# Machine-learning estimates

We ran ML-r²SCAN with HSE06 band edges on an Au₃In/AlGaN₂(0001) Schottky contact (remark: this method failed a lab check) and found that its EF − Ev at the interface is 2.52 eV.
We ran ML-r²SCAN on Ca2Se2Ge3 in C2/m and found that its hyperbolic window width is 0.136 eV.
When As₂Se₂S in R3m is calculated with ML-r²SCAN+rVV10, the me* (DOS) is 0.62 m_0.
When Nb(110) on BaO(001) (rock salt structure) is calculated with ML-r²SCAN+rVV10 (remark: this method failed a lab check), the interfacial work of adhesion (bounded above by 2γ of the metal) is 1.24 J/m2.
When CaY₂SnO₆ in P2₁/c is calculated with ML-r²SCAN, the ΘD from the first moment of the phonon DOS is 628 K.
We ran ML-r²SCAN and PBEsol+U on InCr₃TiSe₈ in R3m and found that its effective e33 along the optimum direction is 0.13 C/m².
When Sn₆WO₆(BO₃)₂ in Cmcm is calculated with ML-r²SCAN+rVV10, the vibrational free energy at 1000 K is -257 meV/atom.
When Ba₈CeSn₂Ir₅ in C2/c is calculated with ML-r²SCAN, the density of electronic states at εF is 0.513 per eV per atom.